ML estimates (not calculations):

the (211) Mn3Cu2C surface (P4132, no. 213) was studied in ML-r2SCAN, where its E_vac − EF equals 4.1 eV.